Neural-network predictions for materials that may not exist (not simulated directly).

When monoclinic Mn1 S3 Zr1 [P2_1/m] is calculated with ML-r2SCAN shifted to the HSE06 gap, the predicted absorption edge offset above E_g is 0.273 eV.
When monoclinic Ce6 F15 I11 Li6 Ti1 [Pm] is calculated with ML-r2SCAN+U shifted to the HSE06 gap, the predicted absorption edge offset above E_g is 0.480 eV.
We ran ML-r2SCAN+U shifted to the HSE06 gap on KU2Ag3Cl12 [Pnma] and found that its predicted absorption edge offset above E_g is 0.090 eV.
When monoclinic Ge3 Mn3 O16 Te2 [Cm] is calculated with ML-r2SCAN+U shifted to the HSE06 gap, the predicted absorption edge offset above E_g is 0.162 eV.